A fitted model's guesses for real and hypothetical materials

Crystal  Symmetry  Method  Static k value
NaI  P4/nmm  ML-r2SCAN+D4  6.1
Cs2NaAlF6  Fm-3m  ML-r²SCAN  6.2
Pa3Sb3PAuO15  Pna21  ML-r2SCAN+U, with HSE06's ε∞  20
MgMnGa4Se8  P-4  ML-r2SCAN+rVV10 and HSE06  9
CuCoO2  R-3m  ML-HSE06  9
Mg7SiN6  Ibam  ML-r²SCAN  13
Y2Ge3O3N4  P-42_1m  ML-r²SCAN  15
Ca2Sr5Si8O22F2  C2/m  ML-r²SCAN  8
Y3CoO6  R-3  ML-r2SCAN+rVV10 and PBEsol+U  13
CsLuO2  R-3m  ML-PBE0  18
ordered Ge0.75Sn0.25  P-4m2  ML-r2SCANh  18
Cs4NaAgBi2  C2/m  ML-r²SCAN  13
PaTa2Sb3O15  Cmmm  ML-r²SCAN  21
CsLaV2O7  P6_3/mmc  ML-r²SCAN  10
C19H20O4  P1  ML-r²SCAN  3.7
TlAlP2  I-42d  ML-r²SCAN  14
TaGeCN3  P-4  ML-r²SCAN  23
NiAl2F10  Pc  ML-r2SCAN+U and HSE06  6.1
NaV3O8  P2_1/c  ML-r²SCAN  17
Ca3SiO5  P4/ncc  ML-r²SCAN  12
AuAlWO6  Pc  ML-PBEsol+U  20
In7Co8Bi16RhO48  C2/c  ML-r²SCAN  43
Ti2GeAsS2O13  P2_1/m  ML-r²SCAN  14
Y2Cr2O7  I41/a  ML-r2SCAN+U, with HSE06's ε∞  44